Learned estimates of DFT results for materials that may not exist (not calculations)

Within ML-r2SCAN with hybrid band edges, GaN with an amorphous Be₀.₈Al₀.₂O₁.₁ overlayer (remark: a learned potential made the glass; this method failed a lab check) is found to have a conduction band offset (insulator minus the semiconductor) of 2.99 eV.
Within ML-r2SCAN with hybrid band edges, single-layer MoS₂ with an amorphous Sr₀.₈Ga₀.₂O₁.₁ overlayer (remark: a learned potential made the glass; this method failed a lab check) is found to have a conduction band offset (insulator minus the semiconductor) of 3.02 eV.
Within ML-r2SCAN with hybrid band edges, single-layer MoSe₂ with an amorphous Sc₀.₆Al₀.₄O₀.₉₁N₀.₃₉ overlayer (remark: a learned potential made the glass; this method failed a lab check) is found to have a conduction band offset (insulator minus the semiconductor) of 2.00 eV.
4H-SiC with an amorphous P₀.₆Tb₀.₄O₂.₁ overlayer was studied in ML-r2SCAN with hybrid band edges (remark: a learned potential made the glass; this method failed a lab check; 4f levels left out), where its conduction band offset (insulator minus the semiconductor) equals 3.15 eV.
Si₃Ge with an amorphous Ta₀.₈Zr₀.₂O₂.₄ overlayer was studied in ML-r2SCAN with hybrid band edges (remark: a learned potential made the glass; this method failed a lab check), where its conduction band offset (insulator minus the semiconductor) equals 0.89 eV.
amorphous Y0.8Ta0.2O1.7 on 4H-SiC was studied in ML-r2SCAN with hybrid band edges (remark: a learned potential made the glass; this method failed a lab check), where its conduction band offset (insulator minus the semiconductor) equals 0.15 eV.
Ge with an amorphous Ta₀.₈B₀.₂O₂.₃ overlayer was studied in ML-r2SCAN with hybrid band edges (remark: a learned potential made the glass; this method failed a lab check), where its conduction band offset (insulator minus the semiconductor) equals 1.65 eV.
amorphous Zr0.6Dy0.4O1.54N0.17 on SiGe was studied in ML-r2SCAN with hybrid band edges (remark: a learned potential made the glass; this method failed a lab check; 4f levels left out), where its conduction band offset (insulator minus the semiconductor) equals 1.62 eV.
amorphous Ta0.8B0.2O2.3 on monolayer MoTe2 was studied in ML-r2SCAN with hybrid band edges (remark: a learned potential made the glass; this method failed a lab check), where its conduction band offset (insulator minus the semiconductor) equals 0.46 eV.
Within ML-r2SCAN with hybrid band edges, single-layer MoS₂ with an amorphous ZrO₂ overlayer (remark: a learned potential made the glass; this method failed a lab check) is found to have a conduction band offset (insulator minus the semiconductor) of 1.84 eV.
4H-SiC with an amorphous Zr₀.₉Al₀.₁O₁.₉₅ overlayer was studied in ML-r2SCAN with hybrid band edges (remark: a learned potential made the glass; this method failed a lab check), where its conduction band offset (insulator minus the semiconductor) equals 0.41 eV.
GaAs with an amorphous Sr₀.₆Ge₀.₄O₁.₄ overlayer was studied in ML-r2SCAN with hybrid band edges (remark: a learned potential made the glass; this method failed a lab check), where its conduction band offset (insulator minus the semiconductor) equals 1.37 eV.
Within ML-r2SCAN with hybrid band edges, SiGe with an amorphous Nb₀.₇Mg₀.₃O₂.₀₅ overlayer (remark: a learned potential made the glass; this method failed a lab check) is found to have a conduction band offset (insulator minus the semiconductor) of 0.79 eV.
GaN with an amorphous As₀.₆Al₀.₄O₂.₁ overlayer was studied in ML-r2SCAN with hybrid band edges (remark: a learned potential made the glass; this method failed a lab check), where its conduction band offset (insulator minus the semiconductor) equals 2.03 eV.
amorphous La0.7Zr0.3O1.2N0.3 on GaN was studied in ML-r2SCAN with hybrid band edges (remark: a learned potential made the glass; this method failed a lab check), where its conduction band offset (insulator minus the semiconductor) equals 1.24 eV.
Within ML-r2SCAN with hybrid band edges, GaSb with an amorphous Ca₂Ta₂O₇ overlayer (remark: a learned potential made the glass; this method failed a lab check) is found to have a conduction band offset (insulator minus the semiconductor) of 2.09 eV.